Approximate values: calculated results with some random noise added.

Estimated hole barrier from the lower sheet into the upper for a vertical ZrSe3/InSe heterostructure of monolayers (remark: this method failed a lab check: barrier for holes) (approximate r²SCAN+rVV10 with HSE06 band edges): -0.35 eV.
Density functional theory with approximate r²SCAN+rVV10 with HSE06 band edges puts the hole barrier from the lower sheet into the upper for a vertical Cu2WS4/GaS heterostructure of monolayers (remark: this method failed a lab check: barrier for holes) at -1.0 eV.
Result for a vertical TiNBr/CdI2 heterostructure of monolayers (remark: this method failed a lab check: barrier for holes), approximate r²SCAN+rVV10 with HSE06 band edges level, hole barrier from the lower sheet into the upper: 0.91 eV.
Q: What is the approximate r²SCAN+rVV10 with HSE06 band edges hole barrier from the lower sheet into the upper for Sb2Te3 on SnS2 (remark: unreliable, as it has next to no gap; this method failed a lab check: barrier for holes)? A: -2.4 eV.
Using approximate r²SCAN+rVV10 with HSE06 band edges, we find that the hole barrier from the lower sheet into the upper for a vertical WSeTe/In2Se3-oct heterostructure of monolayers (remark: unreliable, as it has next to no gap; this method failed a lab check: barrier for holes) is -1.5 eV.
Here the hole barrier from the lower sheet into the upper for a vertical SnSe2/ZrSe2 heterostructure of monolayers (remark: this method failed a lab check: barrier for holes) is given by approximate r²SCAN+rVV10 with HSE06 band edges as 0.03 eV.
The table lists the approximate r²SCAN+rVV10 with HSE06 band edges hole barrier from the lower sheet into the upper for a vertical MgAl2S4/ZrS3 heterostructure of monolayers (remark: this method failed a lab check: barrier for holes) as -0.5 eV.
Method: approximate r²SCAN+rVV10 with HSE06 band edges; property: hole barrier from the lower sheet into the upper; structure: a vertical LaOCl/CaFI heterostructure of monolayers (remark: this method failed a lab check: barrier for holes); value: about 0.75 eV.
Estimated hole barrier from the lower sheet into the upper for a vertical PbO/SnS2 heterostructure of monolayers (remark: unreliable, as it has next to no gap; this method failed a lab check: barrier for holes) (approximate r²SCAN+rVV10 with HSE06 band edges): -1.7 eV.
The approximate r²SCAN+rVV10 with HSE06 band edges number for the hole barrier from the lower sheet into the upper of a vertical Mo0.5W0.5S2/GeSe heterostructure of monolayers (remark: this method failed a lab check: barrier for holes) is 0.93 eV.
In the case of a vertical CdCl2/SnSe2 heterostructure of monolayers (remark: this method failed a lab check: barrier for holes), the hole barrier from the lower sheet into the upper from approximate r²SCAN+rVV10 with HSE06 band edges is about 2.5 eV.
The hole barrier from the lower sheet into the upper that approximate r²SCAN+rVV10 with HSE06 band edges assigns to ZrNCl on HfSeS (remark: this method failed a lab check: barrier for holes) is about 1.17 eV.
Next is ZrSeS on GeSe (remark: unreliable, as it has next to no gap; this method failed a lab check: barrier for holes), where approximate r²SCAN+rVV10 with HSE06 band edges puts the hole barrier from the lower sheet into the upper at about 1.75 eV.
Next is a vertical HfSe3/SnS2 heterostructure of monolayers (remark: this method failed a lab check: barrier for holes), where approximate r²SCAN+rVV10 with HSE06 band edges puts the hole barrier from the lower sheet into the upper at about -1.28 eV.
In approximate r²SCAN+rVV10 with HSE06 band edges, the hole barrier from the lower sheet into the upper associated with WSe2 on In2Se3-oct (remark: unreliable, as it has next to no gap; this method failed a lab check: barrier for holes) is -1.4 eV.
When a vertical YOI/Mo0.5W0.5Te2 heterostructure of monolayers (remark: this method failed a lab check: barrier for holes) is treated with approximate r²SCAN+rVV10 with HSE06 band edges, the hole barrier from the lower sheet into the upper is about 1.77 eV.
